ML estimates for known or invented materials (not first-principles results):

ML-hybrid DFT (HSE06) gives Li5Zn3Te4As5 (F-43m) an estimated band gap of 1.20 eV.

ML-DFT (r2SCAN) gives crystalline FeTi on amorphous Al2O3 with 2 O/nm² between them (remark: a learned potential made the glass; this method failed a lab check) an effective work function of 3.83 eV.

ML-r²SCAN+rVV10 with HSE06 band edges predicts that the niobium nitride (100)/single-layer zirconium trisulfide contact (remark: this method failed a lab check) has an electron barrier of 0.16 eV.

ML-DFT (r2SCAN) gives AcLa2N3 (Cc) an electronic permittivity of 8.4.

ML-r²SCAN+rVV10 predicts that Y6MgTe8S2 (P-3m1) has a hole mass of 0.61 m_e.

ML-r²SCAN+rVV10 gives O3Pd2Sb4 (C2/m) a plasma frequency of 3.09 eV.

ML-r²SCAN+rVV10 with HSE06 band edges predicts that a film of cubic gadolinium gallium garnet (110) on cubic K2Pt(110) (remark: 4f levels left out) has a valence offset (film less substrate) of -2.37 eV.

ML-hybrid DFT (HSE06) gives Mg2Ga6Sn3In2O20 (P-1) an estimated band gap of 3.60 eV.

ML-DFT (r2SCAN) gives In2W2O7 (P21/c) a hole mass of 1.48 m_e.

ML-DFT (r2SCAN) gives MnIr4Ga3 (I4/mmm) a bulk modulus of 245 GPa.

ML-DFT (r2SCAN) gives Ca3CuZn2 (Pnma) a resistivity at 300 K of 43.6 μΩ cm.

ML-DFT (r2SCAN) predicts that Cu2Mg(30-32) (P-62m) has a work function of 3.98 eV.

ML-DFT (r2SCAN) predicts that Sb/Nb site exchange in Mn4Nb8Sb2PdS24 (P-1) (charge: 0) has an energy to exchange two nearby atoms of 2.07 eV.

ML-r²SCAN+rVV10 predicts that monolayer MoTe2 on Ti2CCl2 has a unrelaxed work of separation of 0.27 J/m².

ML-r²SCAN+rVV10 gives a stack of two VI2 monolayers (remark: this method failed a lab check) a work of separation of 0.206 J/m².

ML-DFT (r2SCAN) predicts that the HfPt3/CdZnTe2(001) interface has an interface energy of 1.24 J/m².

ML-DFT (r2SCAN) gives Ti3PdC (Pbcn) a bulk modulus of 176 GPa.

ML-DFT (r2SCAN) gives Ge(AsO4)F (C2) a hole mass of 4.7 m_e.

ML-DFT (r2SCAN) predicts that Mg2CrPd9 (P4/mmm) has an estimated band gap of 0.00 eV.

ML-RPBE predicts that Zr9Al6Co2NiN3(111) (Fd-3m) has an adsorption energy of H by RPBE of -1.11 eV.

ML-DFT (r2SCAN) predicts that RbBe2F5 (C2) has a static dielectric constant of 4.53.

ML-HSE06 with spin–orbit coupling gives InP0.875Sb0.125/In0.875Ga0.125As0.875Sb0.125 on In0.625Al0.375As(001) (remark: this method failed a lab check) a hole barrier from the first layer into the second of -0.36 eV.

ML-hybrid DFT (HSE06) predicts that the point defect In_Si in Si11As4 (P-4m2) (remark: further charges may be stable) has a transition level above valence band (0/-1) of 0.14 eV.

ML-DFT (r2SCAN) gives PbNb2O6 (R3) an electron effective mass of 3.9 m_e.

ML-DFT (r2SCAN) gives CaCoIrGe2 (I-4m2) a bulk modulus of 111 GPa.

ML-r²SCAN+rVV10 gives KLiTeCl6 (P-1) (remark: without LO-TO splitting) a highest zone-center phonon of 341 cm-1.

ML-DFT (r2SCAN) predicts that melt-quenched amorphous hafnium lanthanum oxynitride (La/(Hf+La) = 0.32, N/(N+O) = 0.33) (remark: a learned potential made the glass) has a static dielectric constant of 23.8.

ML-hybrid DFT (HSE06) predicts that ScTa3W3MoS14 (P-6) has an estimated band gap of 1.24 eV.

ML-DFT (r2SCAN) predicts that Mg5GaAl2 (Cmcm) has a plasma frequency of 5.94 eV.

ML-DFT (r2SCAN) predicts that Cu2MnSnS4(100) (I-42m) has an ionization potential of 5.48 eV.

ML-r²SCAN+rVV10 gives the nickel disilicide (111)/single-layer h-BN contact a unrelaxed work of separation of 0.28 J/m².

ML-r²SCAN+rVV10 predicts that amorphous Si78La11Y11 oxide (remark: a learned potential made the glass) has a density of 3.11 g/cm³.